Learned estimates of DFT results for real and hypothetical materials (not first-principles results).

Within ML-r²SCAN+rVV10, FrRb2I3 (P2) is found to have a hole mass of 4 m_e.
Zr2N2Se (Immm) was studied in ML-r²SCAN, where its hole mass equals 0.6 m_e.
C13H13ClN2O2 (P21) was studied in ML-r²SCAN+rVV10, where its hole mass equals 9 m_e.
Within ML-r²SCAN+rVV10, C14H8Mn2MoN12 (P1) is found to have a hole mass of 10 m_e.
Cd3HgSe2S2 (P21/m) was studied in ML-r²SCAN+rVV10, where its hole mass equals 0.7 m_e.
Within ML-r²SCAN+rVV10, Si5Sn14Sb20Se21 (Ibam) is found to have a hole mass of 0.7 m_e.
Ag2Cd3(P2O7)2 (P-1) was studied in ML-r²SCAN, where its hole mass equals 9 m_e.
CsCoGeOF4 (P2/c) was studied in ML-r²SCAN+U, where its hole mass equals 7 m_e.
Ag2O (Fd-3m) was studied in ML-r²SCAN, where its hole mass equals 1.6 m_e.
Li3BaHoO4 (C2/m) was studied in ML-r²SCAN, where its hole mass equals 2.1 m_e.
Within ML-r²SCAN, RbNa2(SH)3 (P21/m) is found to have a hole mass of 2.2 m_e.
Ga2S3 (P61) was studied in ML-HSE06 with spin-orbit coupling where it matters, averaged at 300 K, over all directions, where its direction-averaged hole mass from HSE06 equals 1.7 m_e.
NH4AlGeO4 (Pna21) was studied in ML-r²SCAN, averaged at 300 K, over all directions, where its average effective mass of holes equals 9 m_e.
Within ML-r²SCAN, KAgHfS3 (P21/m) is found to have a hole mass of 1.0 m_e.
Within ML-r²SCAN, SrCrO4 (Pnma) is found to have a hole mass of 4 m_e.
Within ML-r²SCAN, CaAg2TiF8 (I-4) is found to have a hole mass of 12 m_e.
Within ML-r²SCAN, RbNbGeO5 (P63) is found to have a hole mass of 5 m_e.
Within ML-r²SCAN, K3I2ClO12 (P1) is found to have a hole mass of 13 m_e.
RaAg2SnSe4 (I222) was studied in ML-r²SCAN+rVV10, where its hole mass equals 0.4 m_e.
NaTlRuCl6 (C2) was studied in ML-r²SCAN+rVV10, where its hole mass equals 6 m_e.
Within ML-r²SCAN, NaSbS2 (C2/c) is found to have a hole mass of 0.3 m_e.
GaP3O9 (P21/c) was studied in ML-r²SCAN, where its hole mass equals 10 m_e.
CsAgPb2Br6 (R3) was studied in ML-r²SCAN+rVV10, where its hole mass equals 0.7 m_e.
RbPb2P5O15 (Pc) was studied in ML-r²SCAN, where its hole mass equals 5 m_e.